Estimates, from a fitted model

# ML-estimated band gap [electronvolts]; ML-estimated melting point T_m [K]
Gd<sub>1.96</sub>Sm<sub>0.04</sub>O<sub>3</sub> 5.43 2495
BaBAsS<sub>4</sub> 2.92 1004
K2TeF6 5.03 778
KHg2Br5 [I4/mcm] 3.06 553
EuBiP<sub>2</sub>O<sub>8</sub> 2.93 1432
FeSBr 1.67 908
La<sub>3</sub>LuS<sub>6</sub> 2.11 1975
Na<sub>0.98</sub>Fe<sub>0.56</sub>Co<sub>0.44</sub>O<sub>2</sub> 1.72 1514
Sb<sub>0.08</sub>Bi<sub>0.92</sub>SeI 1.32 805
CsCe<sub>2</sub>Ag<sub>0.1</sub>Cu<sub>0.9</sub>Se<sub>4</sub> 1.57 1497
Na<sub>3</sub>CaI<sub>5</sub> 5.22 820
Sr<sub>2</sub>Ge<sub>0.7</sub>Sn<sub>0.3</sub> 0.81 1465
Mo<sub>0.97</sub>Ta<sub>0.03</sub>S<sub>2</sub> 1.84 1570
I0.25Br0.75 1.80 340
RbBaLuSeS<sub>2</sub> 3.27 1700
Mn<sub>0.9</sub>Co<sub>0.1</sub>GeN<sub>2</sub> 2.55 1682
H4AuNO3F6 3.41 333
Zn<sub>0.75</sub>Fe<sub>0.25</sub>CO<sub>3</sub> [R-3c, no. 167] 3.77 1094
K<sub>2</sub>NaBS<sub>3</sub> 3.49 817
KCs<sub>2</sub>ScI<sub>6</sub> 2.99 923
Pr0.01Ca0.99MnO3 1.48 1982
Zn<sub>0.35</sub>Cd<sub>0.15</sub>In<sub>2.25</sub>Tl<sub>0.25</sub>Te<sub>4</sub> 1.12 998
BeGeP<sub>2</sub> [Pmc2<sub>1</sub>, no. 26] 1.78 1585
Li<sub>2</sub>Ga<sub>2</sub>GeO<sub>6</sub> 5.19 1531
LaIrO3 [Pnma] 1.28 2051
YbEu0.1Mg1.9Bi2 0.22 1173
Tl<sub>2</sub>SnP<sub>2</sub>S<sub>6</sub> 2.30 817
CdCu<sub>2</sub>SnO<sub>4</sub> 1.59 1385
Ag<sub>3</sub>SBr<sub>0.8</sub>I<sub>0.2</sub> 1.07 885
Ge<sub>0.94</sub>Mn<sub>0.06</sub>Te 0.70 833
CuFe<sub>0.95</sub>Ce<sub>0.05</sub>S<sub>2</sub> 0.51 1233
CsCu<sub>0.8</sub>Ag<sub>0.2</sub>ZrS<sub>3</sub> 1.41 1333